Estimated by a model fitted to DFT

[ML-r2SCAN+rVV10] IrGe4 (0001) [P3_121]/ScB2 (0001) [P6/mmm] stack: work of separation (WoS) = 3.63 J/m2
[ML-r2SCAN+rVV10] K (100) [Im-3m]/GaN (10-10) [P6_3mc] stack (remark: this method failed a lab check: work of separation): work of separation (WoS) = 0.92 J/m2
[ML-r2SCAN+rVV10] Nb3Au (100) [Pm-3n]/Tc (0001) [P6_3/mmc] stack: work of separation (WoS) = 4.78 J/m2
[ML-r2SCAN+rVV10] La (0001) [P6_3/mmc]/Ni (111) [Fm-3m] stack: work of separation (WoS) = 3.55 J/m2
[ML-r2SCAN+rVV10] CrO2 (100) [P4_2/mnm]/Cu3Au (110) [Pm-3m] stack: work of separation (WoS) = 1.95 J/m2
[ML-r2SCAN+rVV10] P4/mbm Nb3Si2(110) on Pm-3m CoGa(110): work of separation (WoS) = 3.78 J/m2
[ML-r2SCAN+rVV10] Hf3Si2 (100) [P4/mbm]/LaMg (110) [Pm-3m] stack: work of separation (WoS) = 2.46 J/m2
[ML-r2SCAN+rVV10] CuGaO2 (11-20) [R-3m]/SrCaSn (001) [Pnma] stack: work of separation (WoS) = 1.44 J/m2
[ML-r2SCAN+rVV10] Al (111) [Fm-3m]/Er (0001) [P6_3/mmc] stack: work of separation (WoS) = 2.71 J/m2
[ML-r2SCAN+rVV10] Pt (100) [Fm-3m]/Ca2V2O7 (001) [P-1] stack (remark: this method failed a lab check: work of separation): work of separation (WoS) = 1.01 J/m2
[ML-r2SCAN+rVV10] Au (001)/LiTaO3 (11−20) interface (remark: this method failed a lab check: a work of adhesion's change between two substrates): interfacial cleavage energy = 0.72 J/m2
[ML-r2SCAN+rVV10] Cr5B3 (112) [I4/mcm]/Pt2Ge (10-10) [P-62m] stack: work of separation (WoS) = 4.43 J/m2
[ML-r2SCAN+rVV10] Nb4O5 (100) [P4_2/nmc]/Ta (110) [Im-3m] stack: work of separation (WoS) = 4.26 J/m2
[ML-r2SCAN+rVV10] Fm-3m Ir(100) on P63/mmc Tm(10-10): work of separation (WoS) = 5.42 J/m2
[ML-r2SCAN+rVV10] Fd-3m ScNi2(111) on P-3m1 MgI2(0001) (remark: this method failed a lab check: work of separation): work of separation (WoS) = 0.48 J/m2
[ML-r2SCAN+rVV10] W (110)/polar orthorhombic hafnia-type ZrO2 (210) interface (remark: this method failed a lab check: a work of adhesion's change between two substrates): interfacial cleavage energy = 1.81 J/m2
[ML-r2SCAN+rVV10] Ta6S (001) [C2/c]/Nb3Si (110) [P4_2/n] stack: work of separation (WoS) = 5.43 J/m2
[ML-r2SCAN+rVV10] Hf2Si (001) [I4/mcm]/Ti3AlC (100) [Pm-3m] stack: work of separation (WoS) = 4.33 J/m2
[ML-r2SCAN+rVV10] WSi2 (101) [I4/mmm]/ScAl3 (100) [Pm-3m] stack: work of separation (WoS) = 2.84 J/m2
[ML-r2SCAN+rVV10] CrSBr (001) [Pmmn]/MgSb2O6 (101) [P4_2/mnm] stack: work of separation (WoS) = 0.28 J/m2
[ML-r2SCAN+rVV10] Al (111) [Fm-3m]/MgB9N (0001) [R-3m] stack (remark: this method failed a lab check: work of separation): work of separation (WoS) = 2.45 J/m2
[ML-r2SCAN+rVV10] ZrNi3 (10-11) [P6_3/mmc]/RhTe (10-11) [P6_3/mmc] stack: work of separation (WoS) = 3.07 J/m2
[ML-r2SCAN+rVV10] Pm-3m FeRh(110) on I41/amd WB(112): work of separation (WoS) = 4.44 J/m2
[ML-r2SCAN+rVV10] Y2C (0001) [R-3m]/Sr2NBr (10-14) [R-3m] stack (remark: this method failed a lab check: work of separation): work of separation (WoS) = 0.53 J/m2
[ML-r2SCAN+rVV10] CuTe (001) [Pmmn]/LaSF (001) [P4/nmm] stack (remark: this method failed a lab check: work of separation): work of separation (WoS) = 0.36 J/m2
[ML-r2SCAN+rVV10] NdSe (100) [Fm-3m]/Ac2O3 (0001) [P-3m1] stack (remark: this method failed a lab check: work of separation): work of separation (WoS) = 0.95 J/m2
[ML-r2SCAN+rVV10] TiIr3 (110) [Pm-3m]/NbIr (101) [P4/mmm] stack: work of separation (WoS) = 4.99 J/m2
[ML-r2SCAN+rVV10] TaB2 (10-11) [P6/mmm]/Ta2GaC (0001) [P6_3/mmc] stack: work of separation (WoS) = 4.77 J/m2
[ML-r2SCAN+rVV10] Sr (001)/Sn-terminated Ti2SnC (0001) interface (remark: this method has passed no lab check, and failed one on pairs that react): interfacial cleavage energy = 1.83 J/m2
[ML-r2SCAN+rVV10] CuAl2 (110) [I4/mcm]/YCu5 (11-21) [P6/mmm] stack: work of separation (WoS) = 2.85 J/m2
[ML-r2SCAN+rVV10] Fm-3m Al(110) on P42/nmc HfO2(001) (remark: this method failed a lab check: work of separation): work of separation (WoS) = 1.23 J/m2
[ML-r2SCAN+rVV10] KYS2 (10-14) [R-3m]/NaHF2 (01-12) [R-3m] stack: work of separation (WoS) = 0.41 J/m2